Cu3Se2 on O-terminated diamond(110) by ML-r2SCAN with HSE06 band edges (remark: this method failed a lab check) → electron Schottky barrier 3.06 eV
YCrN3 (C2/c), Cr vacancy by ML-r2SCAN with HSE06 band edges (remark: further charges may be stable) → acceptor level (-/0) above Ev 2.13 eV